BaSnO3(100) grown on BAs(110)
functional: ML-r2SCAN+rVV10 with HSE06 band edges
valence offset (film less substrate): -2.3 eV

KHgF3(100) grown on Ag2SeO4(011)
functional: ML-r2SCAN+rVV10 with HSE06 band edges
valence offset (film less substrate): -0.2 eV

Ca3AsN(100) grown on Zr3GeO8(001)
functional: ML-r2SCAN+rVV10 with HSE06 band edges
valence offset (film less substrate): 4.5 eV

SnS2(0001) grown on RbDyO2(0001)
functional: ML-r2SCAN+rVV10 with HSE06 band edges
remark: 4f levels left out
valence offset (film less substrate): -1.3 eV

CaNb2O4(100) grown on Ge(100), coincidence cell 2
functional: ML-r2SCAN+rVV10 with HSE06 band edges
valence offset (film less substrate): -0.4 eV

Ba3P4(010) grown on Si(111), coincidence cell 4
functional: ML-r2SCAN+rVV10 with HSE06 band edges
valence offset (film less substrate): -0.1 eV

PrOI(001) grown on AuBr(001)
functional: ML-r2SCAN+rVV10 with HSE06 band edges
remark: 4f levels left out
valence offset (film less substrate): -1.0 eV

SiO2(100) (I-42d) grown on V2MoO8(010)
functional: ML-r2SCAN+rVV10 with HSE06 band edges
valence offset (film less substrate): -1.6 eV